Machine-learning estimates, not calculations

We ran ML-predicted r²SCAN+rVV10 on the CaF2-type NiSi2(110)/orthorhombic LiC(101) interface (remark: this method failed a lab check: work of separation) and found that its work per unit area to separate the interface into two free surfaces is 0.4 J m⁻². When the monoclinic BiVO4(010)/tetragonal Ba2HfS4(001) interface is calculated with ML-predicted r²SCAN+rVV10, the work per unit area to separate the interface into two free surfaces is 0.9 J m⁻². When Sc(0001) on M′-fergusonite-type YTaO4(−111) is calculated with ML-predicted r²SCAN+rVV10 (remark: this method failed a lab check: a work of adhesion's change between two substrates), the reversible work per unit area to separate the interface into two free surfaces is 2.2 J m⁻². We ran ML-predicted r²SCAN+rVV10 on Fm-3m Co(110) on Pnma Sr3SiO(001) (remark: this method failed a lab check: work of separation) and found that its work per unit area to separate the interface into two free surfaces is 1.7 J m⁻². We ran ML-predicted r²SCAN+rVV10 on the B3 BeTe(111)A/cubic Mg2Sn(111) interface and found that its work per unit area to separate the interface into two free surfaces is 0.8 J m⁻². When the cubic Ni3Ge(111)/orthorhombic NiSi(001) interface is calculated with ML-predicted r²SCAN+rVV10, the work per unit area to separate the interface into two free surfaces is 3.3 J m⁻². We ran ML-predicted r²SCAN+rVV10 on the inverse perovskite Ti3InN(100)/cubic CaSe(100) interface (remark: this method failed a lab check: work of separation) and found that its work per unit area to separate the interface into two free surfaces is 1.3 J m⁻². When the trigonal Ti6O(0001)/orthorhombic Ni3B(010) interface is calculated with ML-predicted r²SCAN+rVV10, the work per unit area to separate the interface into two free surfaces is 5.8 J m⁻². When Im-3m Nb(100) on C2/m NbAs2(20-1) is calculated with ML-predicted r²SCAN+rVV10, the work per unit area to separate the interface into two free surfaces is 4 J m⁻². We ran ML-predicted r²SCAN+rVV10 on the rhombohedral RbHoSe2(10-11)/B1 NaH(100) interface and found that its work per unit area to separate the interface into two free surfaces is 0.2 J m⁻². We ran ML-predicted r²SCAN+rVV10 on the zircon-type YVO4(100)/hexagonal Sc2O2S(0001) interface and found that its work per unit area to separate the interface into two free surfaces is 0.9 J m⁻². We ran ML-predicted r²SCAN+rVV10 on Fm-3m TiN(100) on I4/mmm Cs2HgO2(101) (remark: this method failed a lab check: work of separation) and found that its work per unit area to separate the interface into two free surfaces is 0.6 J m⁻². We ran ML-predicted r²SCAN+rVV10 on the orthorhombic AuSn4(010)/hexagonal Co(10-10) interface and found that its work per unit area to separate the interface into two free surfaces is 2.6 J m⁻². We ran ML-predicted r²SCAN+rVV10 on the β-Co(110)/tetragonal HfSiS(001) interface and found that its work per unit area to separate the interface into two free surfaces is 1.7 J m⁻². When CoAl(110) on TiO2(001) (anatase type) is calculated with ML-predicted r²SCAN+rVV10 (remark: this method failed a lab check: a work of adhesion's change between two substrates), the reversible work per unit area to separate the interface into two free surfaces is 1.4 J m⁻². We ran ML-predicted r²SCAN+rVV10 on the hexagonal Tc(10-11)/tetragonal CoPt(100) interface and found that its work per unit area to separate the interface into two free surfaces is 5.2 J m⁻². We ran ML-predicted r²SCAN+rVV10 on the Cu3Au-type VIr3(111)/cubic RuTe2(111) interface (remark: this method failed a lab check: work of separation) and found that its work per unit area to separate the interface into two free surfaces is 2.5 J m⁻². We ran ML-predicted r²SCAN+rVV10 on the pyrite CuS2(100)/orthorhombic V2B3(010) interface and found that its work per unit area to separate the interface into two free surfaces is 4.4 J m⁻². We ran ML-predicted r²SCAN+rVV10 on the body-centered cubic W(110)/tetragonal Hf2Ge(101) interface and found that its work per unit area to separate the interface into two free surfaces is 4.1 J m⁻². When RuAl(110) on ruthenium diboride-type OsB2(110) is calculated with ML-predicted r²SCAN+rVV10 (remark: this method has passed no lab check, and failed one on pairs that react), the reversible work per unit area to separate the interface into two free surfaces is 4.3 J m⁻². When the cubic ScN(100)/half-Heusler YNiSb(100) interface is calculated with ML-predicted r²SCAN+rVV10, the work per unit area to separate the interface into two free surfaces is 1.3 J m⁻². When the hexagonal AlB2(0001)/tetragonal CuAu(001) interface is calculated with ML-predicted r²SCAN+rVV10, the work per unit area to separate the interface into two free surfaces is 3.2 J m⁻². We ran ML-predicted r²SCAN+rVV10 on F-43m CdS(110) on I4/mcm Ba3TiS5(001) and found that its work per unit area to separate the interface into two free surfaces is 0.7 J m⁻². When the orthorhombic ZrGe2(010)/rhombohedral RbPrSe2(0001) interface is calculated with ML-predicted r²SCAN+rVV10 (remark: this method failed a lab check: work of separation), the work per unit area to separate the interface into two free surfaces is 0.4 J m⁻².